At the ML-r²SCAN level, Ni2Fe3Ge (P63/mmc) shows a logarithmic volume derivative of the magnetic moment of 0.82.

At the ML-r²SCAN level, La3BeInS7 (P63) (at 300 K) shows a median mean free path of heat-carrying phonons of 43 nm.

According to ML-r2SCAN+U, MnGa6Te3Pt4O22 (I41/acd) has a saturation magnetic polarisation Js of 0.031 T.

At the ML-r2SCAN+rVV10 level, Li2LuLaS4 (R-3m) shows an atomic volume of 21.1 Å³ per atom.

At the ML-r²SCAN level, Ca2Gd5Bi (P4/mmm) shows a magnetic moment per atom of 0.002 μB/atom.

At the ML-r²SCAN level, K2Ag2In (Immm) shows a D_calc of 4.45 g/cc.

At the ML-r²SCAN level, AgAlSn4 (I-4m2) shows a max. plasma freq. of 6.66 eV.

At the ML-r2SCAN with spin–orbit coupling level, SrLi2Ti2ZnS6O (P-1) shows a spin-splitting coefficient α for conduction electrons of 0.0000 eV Å.

At the ML-r²SCAN level, AgZr4Te8 (F-43m) shows an interband contribution to ε2 at 1.5 eV of 12.4.

According to ML-r²SCAN, molybdenum triselenide (R3c) has a magnitude of dh of 5.12 pC/N.

At the ML-r²SCAN level, Sc2LaRh3 (Cmmm) shows a vl of 4.49 km s⁻¹.

At the ML-r2SCAN+rVV10 level, Na2HgF4 (P-42m) shows a cohesion energy of 3.30 eV per atom.

According to ML-r²SCAN, Ca2MgZn8Ni (R3m) has a R(450 nm) of 68.1 %.

At the ML-r²SCAN level, MgCoIrRu (Pmmm) shows a lowest plasmon energy of 17.5 eV.

At the ML-r²SCAN level, Y2SiPt3Al4 (P-4m2) shows a root mean square (RMS) electron velocity on the Fermi surface of 5.43 ×10⁵ m/s.

At the ML-r²SCAN level, CaMo2O4(AsO4)2 (P21/c) shows a wavenumber ν̃ of the most intense IR line of 745 cm-1.